A fitted model's guesses for possibly hypothetical materials:

compound; space group; case; functional; remark; result
InVO4; P2/c; Ge on O's site, in the growth that favours it most; ML-r²SCAN with HSE06 band edges; further charges may be stable; E_form (EF at midgap) 1.71 eV
AgAsSe2; R-3m, rhombohedral; -; ML-r²SCAN+rVV10; -; ωp 0.59 eV
Na2AgSi2; I41/amd, tetragonal; -; ML-r²SCAN+rVV10; -; modulus of rigidity (G) 27.9 GPa
a-MgO–ZnO–B2O3 (69.9 mol% MgO, 20.8 mol% ZnO, 9.3 mol% B2O3); -; -; ML-r²SCAN with HSE06's shift; "a learned potential made the glass; this method failed a lab check"; estimated optical band gap Eg from the Tauc plot 3.93 eV
junction between SrSnO3 and NaSbO3 grown on K0.5Ag0.5NbO3(001); -; -; an ML model of a dielectric-dependent hybrid with spin–orbit coupling; this method failed a lab check; band offset VBM(SrSnO3) − VBM(NaSbO3) -0.01 eV
SiO2–crystalline Pt3W interface; -; -; ML-r2SCAN; a learned potential made the glass; rigid work of separation 0.91 J m-2
Sr4HfO6; R-3c, rhombohedral; -; ML-r2SCAN; -; total (electronic + ionic) dielectric constant 19.0
C4H6Ag2V4N6O13; P-1, triclinic; -; ML-r²SCAN+rVV10; -; average electron effective mass 11.7 m_e